Surrogate-model predictions

Within ML-predicted HSE06, a complex of Y on the C site and a Si vacancy in 3C-SiC is found to have a binding energy associated with Y_C(0) + v_Si(-1) → Y_C–v_Si(-1) of 5.16 eV.
A complex of substitutional nickel on the hafnium sublattice and scandium at a hafnium site in ferroelectric orthorhombic HfO2 was studied in ML-HSE06, where its E_B (neutral) equals 0.57 eV.